Estimates, from a fitted model

# ML-estimated bulk modulus K [GPa]; ML-estimated characteristic Debye temperature [kelvins]; ML-estimated rigidity modulus [GPa]
K0.05Cs0.95I3 | 6.0, 87.2, 3.85
Al0.8Co6.32Mo0.44W0.44 | 210, 458, 95
Cr2GeIr | 190, 348, 79
V2Se6Bi | 44, 181, 16.6
Na3GaBr6 | 15, 155, 6.8
Rh2As | 200, 334, 71
TiAs2 (titanium diarsenide) | 120, 442, 79
Si2GaMg2Rh5 | 190, 419, 87